Machine-learning estimates:

[ML-r2SCAN+rVV10] Ca5SnAt12 [C2/m, no. 12]: effective hole mass = 2.05 mₑ
[ML-r2SCAN+rVV10] C12H16CdN2O10 [P-1, no. 2]: effective hole mass = 8.6 mₑ
[ML-r2SCAN+U] KMo(AsO4)2 [P-1, no. 2]: effective hole mass = 6.8 mₑ
[ML-r2SCAN+rVV10] LaCuP4S5Br2F [I-4m2, no. 119]: effective hole mass = 5.0 mₑ
[ML-r2SCAN+rVV10] BaLaZnNbO6 [P1, no. 1]: effective hole mass = 1.99 mₑ
[ML-r2SCAN+rVV10] Nd3LuCI3F5 [P-1, no. 2]: effective hole mass = 1.88 mₑ
[ML-DFT-r2SCAN] CaWSeN2 [Pmc21, no. 26]: effective hole mass = 0.89 mₑ
[ML-DFT-r2SCAN] K2RuCdH6 (potassium ruthenium cadmium hydride) [P-3m1, no. 164]: effective hole mass = 11.9 mₑ
[ML-r2SCAN+rVV10, averaged at 300 K] Li3NbBF11 [R-3, no. 148]: avg. mh* = 21.7 mₑ
[ML-r2SCAN+rVV10] Au2O(C4O4)·H2O [C2/m]: effective hole mass = 1.27 mₑ
[ML-r2SCAN+U] SrCr3Ca4O12 (strontium chromium calcium oxide) [Im-3, no. 204]: effective hole mass = 8.4 mₑ
[ML-r2SCAN+rVV10] Al(NH3)PO4 [P3, no. 143]: effective hole mass = 7.8 mₑ
[ML-r2SCAN+rVV10] MgAl2Si2Se7 [Pnma, no. 62]: effective hole mass = 1.82 mₑ
[ML-r2SCAN+rVV10] Pb2SI2 [P-3m1, no. 164]: effective hole mass = 0.63 mₑ
[ML-DFT-r2SCAN] Ra2Sr2SbS2F5 [R3m, no. 160]: effective hole mass = 1.37 mₑ
[ML-r2SCAN+rVV10] Cu3Sc2GaO6 (copper scandium gallium oxide) [P63/mcm, no. 193]: effective hole mass = 3.4 mₑ
[ML-r2SCAN+U] Na2AgFeF6 [Fm-3m]: effective hole mass = 2.42 mₑ
[ML-DFT-r2SCAN] Cu2ZnSiHfSe3 [Cm, no. 8]: effective hole mass = 0.61 mₑ
[ML-DFT-r2SCAN] Na2PoTe3O12 [R-3m]: effective hole mass = 2.93 mₑ
[ML-r2SCAN, averaged at 300 K, over all directions] InGa7Ge2P4Se2 [P3221, no. 154]: avg. mh* = 0.57 mₑ
[ML-r2SCAN+rVV10] Mg2Cd9Pd3Br10O12 [P-1]: effective hole mass = 2.79 mₑ
[ML-r2SCAN+rVV10] KGaTi2O6 (potassium gallium titanium oxide) [Cmcm, no. 63]: effective hole mass = 3.5 mₑ
[ML-DFT-r2SCAN] Li2HgSiTeS3 [Cm, no. 8]: effective hole mass = 0.85 mₑ
[ML-HSE06 with spin-orbit coupling where it matters, averaged at 300 K, over all directions] ZnCdHgPbSe4 [P21]: direction-averaged hole mass from HSE06 = 0.66 mₑ